# Predictions of a model fitted to DFT for known or invented materials (not calculations)

Calculations on Zr$_7$Co$_3$NiN$_9$ in F$\bar{4}$3m, #216 with ML-r2SCAN+rVV10 yield an enthalpy of formation of -1.39 eV atom⁻¹. With ML-r²SCAN, we obtain for Hf$_2$Pt$_9$Ga in P4/mmm, #123 an enthalpy of formation of -0.94 eV atom⁻¹. With ML-r²SCAN, we obtain for LaScIn$_2$N$_4$ in Cm, #8 an enthalpy of formation of -0.88 eV atom⁻¹. Calculations on Pd$_2$SnO$_6$ in C2/m, #12 with ML-r2SCAN+D4 yield an enthalpy of formation of -0.89 eV atom⁻¹. With ML-r²SCAN, we obtain for Ti$_4$CN$_3$ in C2/m, #12 an enthalpy of formation of -1.73 eV atom⁻¹. Calculations on Li4Ti2Ag6Te8S in P4/mmm with ML-r2SCAN+D4 yield an enthalpy of formation of -0.63 eV atom⁻¹. With ML-r²SCAN, we obtain for BaInAg$_2$ in P4/mmm, #123 an enthalpy of formation of -0.24 eV atom⁻¹. With ML-r2SCAN+rVV10, we obtain for K9Ta2NbTe9S3 in Pc an enthalpy of formation of -1.09 eV atom⁻¹.